Output of a DFT surrogate for real and hypothetical materials (not simulated directly).

Zn3Ga3Co8O20 (Fm-3m); ML-r2SCAN+U; predicted energy band gap: 1.9 eV
BaIr2BAs (I4mm); ML-DFT-r2SCAN; predicted energy band gap: 0.0 eV
AcVAsP (Fm-3m); ML-DFT-PBEsol; predicted energy band gap: 0.0 eV
Ba2Ge2Si (P41212); ML-DFT-r2SCAN; predicted energy band gap: 0.3 eV
Mg3Y3AgTe8 (R-3m); ML-r2SCAN+rVV10; predicted energy band gap: 0.8 eV
La2Ga2Te (R-3m); ML-DFT-r2SCAN; predicted energy band gap: 0.0 eV
BaPdSi2 (Cmcm); ML-DFT-r2SCAN; predicted energy band gap: 0.0 eV
Ca3MoO6 (R-3); ML-r2SCAN+U; predicted energy band gap: 3.1 eV
Ba2OSe (R3m); ML-r2SCAN+rVV10; predicted energy band gap: 2.5 eV
KSrB3S6 (Cc); ML-r2SCAN+rVV10; predicted energy band gap: 3.1 eV
LaMg4Cu2 (P42/mnm); ML-DFT-r2SCAN; predicted energy band gap: 0.0 eV
Rb2GeOSeS (C2/m); ML-r2SCAN+rVV10; predicted energy band gap: 2.9 eV